ML-r2SCAN gives ZrNb in contact with a-ZrO2 (remark: a learned potential made the glass; this method failed a lab check) an EWF of 3.76 eV.